Co$_{58}$Ba$_8$B$_{34}$ glass (at.%) by ML-r2SCAN meta-GGA (remark: a learned potential made the glass) => formation energy per atom (E$_{form}$) 0.0 eV/atom
Fm-3m Cu(111) on I41/amd LuSbO4(100) by ML-r2SCAN+rVV10 with HSE06 band edges (remark: this method failed a lab check) => n-type SBH 0.7 eV
Co1 Mn1 Si1(100) [Pnma] by ML-r2SCAN meta-GGA => surface formation energy 2.2 J/m^2
Al1 Ba3 Ca2 Ge5 Te18 Y1(310) [P2$_1$] by ML-r2SCAN meta-GGA => surface formation energy 0.3 J/m^2
amorphous Hf67Ti21Sr12 oxide by ML-r2SCAN+rVV10 (remark: a learned potential made the glass) => formation energy per atom (E$_{form}$) -3.6 eV/atom
In4Ge3O12 [I-43d], neutral In vacancy, In-rich by ML-r2SCAN meta-GGA => ΔE$_f$ 9.4 eV
TaO$_2$(110) deposited on BiCuS$_2$(001), lattice match 2 by ML-r2SCAN+rVV10 with HSE06 band edges (remark: this method failed a lab check) => n-type SBH 0.0 eV
As1 C1 V3 [Cmcm] by ML-r2SCAN meta-GGA => electron-phonon resistivity at 300 K 64 micro-ohm cm
In0.4375Al0.5625As0.75Sb0.25/In0.4375Al0.3125Ga0.25P on GaAs(001) by ML-HSE06 + spin-orbit coupling (remark: this method failed a lab check) => VBM of In$_{0.4375}$Al$_{0.5625}$As$_{0.75}$Sb$_{0.25}$ relative to In$_{0.4375}$Al$_{0.3125}$Ga$_{0.25}$P 1.0 eV
Pbcn CaB2O4(001) on P21/c Ba3As14(001) by ML-r2SCAN+rVV10 (remark: this method failed a lab check) => ideal work of separation (W$_{sep}$) 0.3 J/m^2
FeMn14NiO16 [Pmmm] by ML-r2SCAN+U => effective mass of electrons 0.4 mₑ
Cu5 S3 [P3m1] by ML-r2SCAN meta-GGA => E$_f$ -0.2 eV/atom
Li2SrPa2O7 [Cmcm], at 300 K by ML-r2SCAN meta-GGA => isotopically pure lattice thermal conductivity 3.1 W/mK
amorphous In51Zn36Si13 oxide by ML-r2SCAN meta-GGA (remark: a learned potential made the glass) => static k value 13
Ir$_3$Pb/a-SiO$_2$ by ML-r2SCAN meta-GGA (remark: a learned potential made the glass; this method failed a lab check) => effective metal work function 4.2 eV
Co1 Ir2 Sb1(101) [I4/mmm] by ML-r2SCAN meta-GGA => electron work function 4.7 eV